Estimates, from a fitted model

Columns: ML-estimated characteristic Debye temperature [K]; ML-estimated shear modulus [GPa]; ML-estimated atomic volume [Å³]
PbPt₃Ca₂O₉ (P-1): 336 58 12.57
CaZr12Ru4: 266 36.3 21.1
Y₀.₉₂Tm₀.₀₈Ge₂C₂: 383 56 15.27
Zn₅Mn₂Rb₃F₂₁: 339 27.1 13.65
Os₂Ce: 192 49.2 18.58
HfSiPt2: 257 71 15.79
SrPt₂Al₂: 238 39.6 19.58
Ga₂Yb₃K₃As₃P₃: 218 22.7 24.8
CsBaSb: 118 7.7 46.2
Ba4NaFe2B8O18F3: 423 36.4 12.18
Y2Fe3B6: 633 117 10.75
BaAs₁₂Ru₄: 350 73 18.59
Bi0.6Gd1.4Se3: 210 29.1 26.0
Ru3Bi2S2: 234 41.3 18.85
Mo₃Si₇: 754 177 13.41
Sr2CuTe0.8Mo0.2O6: 402 54 12.49
SiPAu: 289 41.9 19.43
InCu₂ZrO₆: 453 62 11.52
AgCd₄Eu₃Sb₅: 179 21.8 28.6
CsMn2Se2: 179 13.4 27.9
O₃P₁₄: 309 18.1 19.92
CeO₃.₅₅Ge₀.₄₅ (I4/mmm): 417 60 13.26
Hf6Al5: 327 84 18.88
La2GaPd9 (P6/mmm): 289 51 17.47
Cu₃Tl₂Cs₃F₁₁: 198 13.7 18.14
V₀.₉Nb₀.₁: 357 42.6 14.27
GdIr2Br0.2Al1.8: 257 54 17.81
SIr₂: 297 82 15.54
La5Cr2O6: 335 48.5 16.95
La₃Pr: 143 14.9 36.3
Fe₅.₉₉Mn₀.₀₁W₆C: 400 127 12.58
Pt₃CaS₃O₁₆: 327 29.7 13.23